ML-r²SCAN predicts that Rb3La(AsO4)2 (P21) (remark: without LO-TO splitting) has a maximum zone-center phonon frequency (no LO-TO splitting) of 860 cm-1. ML-r²SCAN predicts that Sn3GeW4O16 (I23) (remark: without LO-TO splitting) has a maximum zone-center phonon frequency (no LO-TO splitting) of 987 cm-1. ML-r²SCAN gives HfGe2 (Immm) (remark: without LO-TO splitting) a maximum zone-center phonon frequency (no LO-TO splitting) of 220 cm-1. ML-r2SCAN+rVV10 predicts that Y4AlSbS9 (Aea2) (remark: without LO-TO splitting) has a maximum zone-center phonon frequency (no LO-TO splitting) of 473 cm-1. ML-r²SCAN gives Ca2Rh2Ge (P63mc) (remark: without LO-TO splitting) a maximum zone-center phonon frequency (no LO-TO splitting) of 258 cm-1. ML-r2SCAN+U predicts that BaSrZnWS6 (P21/c) (remark: without LO-TO splitting) has a maximum zone-center phonon frequency (no LO-TO splitting) of 476 cm-1. ML-r2SCAN+rVV10 gives Cd4TiTe4Se3 (P21/m) (remark: without LO-TO splitting) a maximum zone-center phonon frequency (no LO-TO splitting) of 294 cm-1. ML-r2SCAN+rVV10 predicts that RbCdInSe3 (C2/c) (remark: without LO-TO splitting) has a maximum zone-center phonon frequency (no LO-TO splitting) of 236 cm-1. ML-r2SCAN+rVV10 gives Be2ZnMgTe4 (Cc) (remark: without LO-TO splitting) a maximum zone-center phonon frequency (no LO-TO splitting) of 460 cm-1. ML-r2SCAN+U predicts that CuTaSbO6 (P42nm) (remark: without LO-TO splitting) has a maximum zone-center phonon frequency (no LO-TO splitting) of 841 cm-1. ML-r2SCAN+rVV10 gives NdTlS2 (R-3m) (remark: without LO-TO splitting) a maximum zone-center phonon frequency (no LO-TO splitting) of 259 cm-1. ML-PBEsol+U predicts that pyrochlore Pt2Lu2O7 (remark: without LO-TO splitting) has a maximum zone-center phonon frequency (no LO-TO splitting) of 710 cm-1. ML-r2SCAN+rVV10 gives ThS3 (P21/m) (remark: without LO-TO splitting) a maximum zone-center phonon frequency (no LO-TO splitting) of 528 cm-1. ML-r²SCAN gives Ba10Mg2Cu3O10F10 (P1) (remark: without LO-TO splitting) a maximum zone-center phonon frequency (no LO-TO splitting) of 613 cm-1. ML-r²SCAN gives Ti5ZrMg4O16 (P1) (remark: without LO-TO splitting) a maximum zone-center phonon frequency (no LO-TO splitting) of 779 cm-1. ML-r²SCAN predicts that PaLaN2Te (I4mm) (remark: without LO-TO splitting) has a maximum zone-center phonon frequency (no LO-TO splitting) of 570 cm-1. ML-r²SCAN gives Y2Te2S (Cmcm) (remark: without LO-TO splitting) a maximum zone-center phonon frequency (no LO-TO splitting) of 313 cm-1. ML-r2SCANh gives CdMgSi2P4 (I-4) (remark: without LO-TO splitting) a maximum zone-center phonon frequency (no LO-TO splitting) of 488 cm-1. ML-r2SCAN+D4 predicts that Ca4PS2Br (P2/m) (remark: without LO-TO splitting) has a maximum zone-center phonon frequency (no LO-TO splitting) of 305 cm-1. ML-r2SCAN+rVV10 predicts that BiNiCe (F-43m) (remark: without LO-TO splitting) has a maximum zone-center phonon frequency (no LO-TO splitting) of 150 cm-1. ML-r2SCAN+rVV10 predicts that Ho2S3 (Pnma) (remark: without LO-TO splitting) has a maximum zone-center phonon frequency (no LO-TO splitting) of 350 cm-1. ML-PBE0 predicts that SrCaDy4O8 (Pmc21) (remark: without LO-TO splitting) has a maximum zone-center phonon frequency (no LO-TO splitting) of 639 cm-1. ML-r2SCAN+U predicts that NiBiSbO6 (P-3) (remark: without LO-TO splitting) has a maximum zone-center phonon frequency (no LO-TO splitting) of 665 cm-1. ML-r2SCAN+rVV10 predicts that Bi2GeTe4 (R-3m) (remark: without LO-TO splitting) has a maximum zone-center phonon frequency (no LO-TO splitting) of 155 cm-1.